formula & method & remark & elastic modulus (E) [GPa] \\
\hline
glassy Ge–As–Se (42 at.% Ge, 5 at.% As and 53 at.% Se) & ML-r2SCAN+rVV10 & a learned potential made the glass & 26 \\
glassy Ti–Ge–Se (12 at.% Ti, 27 at.% Ge and 61 at.% Se) & ML-r2SCAN+rVV10 & a learned potential made the glass & 21 \\